# Estimates from a network trained on simulations (not first-principles results)

ML-r2SCAN run on a-Hf17.7Ta9Nb4.4O68.9 (remark: a learned potential made the glass) finished: static dielectric constant = 19.2
ML-r2SCAN run on amorphous iron-calcium-nitrogen-hydrogen (28 at.% Fe, 14 at.% Ca, 25 at.% N and 33 at.% H, density 1.967 g/cm³) (remark: a learned potential made the glass) finished: static dielectric constant = 11.9
ML-r2SCAN run on amorphous germanium-antimony-tellurium-selenium (12 at.% Ge, 16 at.% Sb, 54 at.% Te and 18 at.% Se) (remark: a learned potential made the glass) finished: static dielectric constant = 29.0
ML-r2SCAN run on a-Ta22.2Hf7.4O70.4 (remark: a learned potential made the glass) finished: static dielectric constant = 18.3
ML-r2SCAN run on amorphous Si58La35Al7 oxynitride with 57% N (remark: a learned potential made the glass) finished: static dielectric constant = 15.3
ML-r2SCAN run on a-Ti32.9La3.2O50.5N13.4 (remark: a learned potential made the glass) finished: static dielectric constant = 34.0
ML-r2SCAN run on a-(Ti0.46Hf0.41Te0.08Zr0.05)O2 (remark: a learned potential made the glass) finished: static dielectric constant = 23.0
ML-r2SCAN run on a-B17.1Zr7.1Si6.7Y6.3O62.8 (remark: a learned potential made the glass) finished: static dielectric constant = 9.2
ML-r2SCAN run on amorphous Zr44Ti34La22 oxide (remark: a learned potential made the glass) finished: static dielectric constant = 25.0
ML-r2SCAN run on hafnium-carbon metallic glass (62 at.% Hf and 38 at.% C, density 2.563 g/cm³) (remark: a learned potential made the glass) finished: static dielectric constant = 16.7
ML-r2SCAN run on amorphous tin-tellurium-selenium (46 at.% Sn, 36 at.% Te and 18 at.% Se) (remark: a learned potential made the glass) finished: static dielectric constant = 39.1
ML-r2SCAN run on amorphous lead-niobium-antimony-sulfur (36 at.% Pb, 34 at.% Nb, 16 at.% Sb and 14 at.% S) (remark: a learned potential made the glass) finished: static dielectric constant = 24.8
ML-r2SCAN run on a-Si25.3Al8.9B1.4O61.2N3.2 (remark: a learned potential made the glass) finished: static dielectric constant = 4.64
ML-r2SCAN run on amorphous La80Mg12Sr8 oxynitride with 15% N (remark: a learned potential made the glass) finished: static dielectric constant = 25.5
ML-r2SCAN run on amorphous In86Sn14 oxide (remark: a learned potential made the glass) finished: static dielectric constant = 16.0
ML-r2SCAN run on a-(La0.74Lu0.26)2O3 (remark: a learned potential made the glass) finished: static dielectric constant = 23.4
ML-r2SCAN run on amorphous Si43H43O14 at 1.941 g/cm³ (remark: a learned potential made the glass) finished: static dielectric constant = 7.02
ML-r2SCAN run on amorphous Si39Sn33Hf28 oxide (remark: a learned potential made the glass) finished: static dielectric constant = 10.2
ML-r2SCAN run on a-Ga22.6Sn14.5O62.9 (remark: a learned potential made the glass) finished: static dielectric constant = 13.0
ML-r2SCAN run on a-Zr11.9Ta11.3Y4.8Si4.2O67.7 (remark: a learned potential made the glass) finished: static dielectric constant = 17.8
ML-r2SCAN run on a-Si20.6Sc7.5B6Zr1.4O64.4 (remark: a learned potential made the glass) finished: static dielectric constant = 6.15
ML-r2SCAN run on a-Sn23.6Zn8.7Si4O63.8 (remark: a learned potential made the glass) finished: static dielectric constant = 13.4
ML-r2SCAN run on a-(Si0.61Hf0.39)O2 (remark: a learned potential made the glass) finished: static dielectric constant = 7.45
ML-r2SCAN run on a-W15.9Zn11.5Si4.5O68.2 (remark: a learned potential made the glass) finished: static dielectric constant = 9.5
ML-r2SCAN run on glassy Al0.62Hf0.35Ta0.03Ox (remark: a learned potential made the glass) finished: static dielectric constant = 12.7
ML-r2SCAN run on a-P32.3Y1.3O33.2N33.2 (remark: a learned potential made the glass) finished: static dielectric constant = 6.93
ML-r2SCAN run on a-Ti21Ge5.6Nb4.6B1.6O67.2 (remark: a learned potential made the glass) finished: static dielectric constant = 21.2
ML-r2SCAN run on amorphous Si65Zr35 oxide (remark: a learned potential made the glass) finished: static dielectric constant = 7.6
ML-r2SCAN run on a-Zn24.3W10Ga2.7Ge1.5O61.5 (remark: a learned potential made the glass) finished: static dielectric constant = 12.2
ML-r2SCAN run on amorphous Zr61Ba39 oxynitride with 12% N (remark: a learned potential made the glass) finished: static dielectric constant = 18.8
ML-r2SCAN run on amorphous B-doped HfO2 (19 cation % B) (remark: a learned potential made the glass) finished: static dielectric constant = 16.4
ML-r2SCAN run on a-Si17.1W8.3Sn5.2O69.4 (remark: a learned potential made the glass) finished: static dielectric constant = 6.19